| compound | space group | system | method | remark | result |
|---|---|---|---|---|---|
| Ga2ZnCuAc | I-4m2, no. 119 | - | ML-r2SCAN | - | G-modulus 43 GPa |
| stack of two KVO2F4 monolayers | - | - | ML-r²SCAN+rVV10 | this method failed a lab check | separation work 0.27 J m-2 |
| La2Rh3Ga | R-3m | - | ML-r2SCAN | - | predicted energy gap 0.0 eV |
| ordered MgAl1.5In1.5GeN5 | Cc, no. 9 | - | ML-r2SCAN | - | G-modulus 90 GPa |
| (02-21)-oriented ordered Al0.5Ga0.5GeP surface | R3m, no. 160 | - | ML-RPBE | - | RPBE Ead(CH3) 0.4 eV |
| ZrCr2YO6 | P21, no. 4 | - | ML-r2SCAN | - | compression modulus 185 GPa |
| Pd7Ga3Lu6Ca6 | R3m, no. 160 | - | ML-r2SCAN | - | G-modulus 22 GPa |
| AlP | R3m | C on P's site | ML-HSE06 | further charges may be stable | (1+/0) thermodynamic transition level above the valence band edge 0.0 eV |